Within ML-r2SCAN+rVV10, Be7CuSn8Se8 (Cm) is found to have an energy change from FM to the most stable non-FM ordering of -1 meV per magnetic atom.
Within ML-r2SCAN shifted to the HSE06 gap, LuWO4Br (P-1) is found to have an α_direct at λ = 589 nm of 0.0 per μm.
Within ML-r²SCAN, AlGaNi4Pd8O2 (Cmmm) is found to have a bare conduction-electron plasma energy Ep of 2.79 eV.
Ba2PtPbO6 (R-3m) was studied in ML-r2SCAN shifted to the HSE06 gap, where its refractive index in the long-wavelength limit equals 2.43.
Within ML-r²SCAN, ZnPtIn (P-62m) is found to have a daylight transmission at 10 nm thickness of 27.3 %.
Within ML-r²SCAN, MnPt3O6 (Cmmm) is found to have a max. phononic bandgap width of 25 cm-1.
Sr7CdIr2O12 (R32) was studied in ML-r²SCAN, where its F_vib including zero-point energy at 600 K equals -92 meV/atom.
Within ML-r2SCAN+U, Sr13Co2W5O30 (Cmmm) (at 300 K) is found to have a κph ∥ c of 1.72 W/m-K.
Sc3CoSr2 (P4/mmm) was studied in ML-r²SCAN, where its volume dependence of the magnetic moment, ∂ln m/∂ln V equals 0.71.
Within ML-r2SCAN+rVV10, P4_2/nmc hafnium oxide (001) covered by R-3 zinc metatitanate (10-14) is found to have an interfacial dipole of -0.31 eV.
The (11-20) surface plane of AlB3As4O16 (P6_3/mmc) (from the bulk band edges) was studied in ML-HSE06, where its electron affinity (EA) equals 4.37 eV.
Y5InCo2Si7 (F-43m) was studied in ML-r²SCAN, where its cell volume per atom equals 19.1 Å^3/atom.
Ta2Ni2In (P4/mbm) was studied in ML-r²SCAN, where its imaginary part of the interband dielectric function at 1 eV equals 35.9.
LaIrSe (P213) (at 300 K) was studied in ML-r²SCAN, where its median heat-carrier lifetime equals 8.0 ps.
Np3GaS2 (Immm) was studied in ML-r²SCAN, where its dielectric loss factor ε″ at 633 nm wavelength equals 12.8.
Within ML-r²SCAN, Sm3Cu4Sn4 (Immm) is found to have an imaginary part of the interband dielectric function at 3 eV of 16.9.
Within ML-r2SCAN+U and HSE06, Mn(PO3)2 (Pa-3) is found to have an intensity of the strongest IR band of 2325 km/mol.
Within ML-r²SCAN, LaOs4Si4 (P4_2/n) is found to have an imaginary part of the interband dielectric function at 1 eV of 19.7.
Within ML-HSE06, Fr3Rb2TlBr6 (C2/m) is found to have a predicted smallest same-k valence-to-conduction gap with SOC of 4.41 eV.
Within ML-r²SCAN, Sr5Er8Zn4O21 (I4/m) is found to have an upper limit of the phonon spectrum of 635 cm-1.
Within ML-r2SCAN+rVV10, the (100) surface plane of Cs2MnSnSe4 (Pm) is found to have a predicted surface electronic gap of 1.47 eV.
GeSn11C12 (Pm) was studied in ML-r2SCAN+rVV10, where its cell volume per atom equals 16.5 Å^3/atom.
MnPt2Ga2 (Pmmn) was studied in ML-r²SCAN, where its C12 equals 118 GPa.
AlAsO3 (P1) was studied in ML-r2SCAN shifted to the HSE06 gap, where its direct absorption onset at α = 1 μm⁻¹ equals 5.43 eV.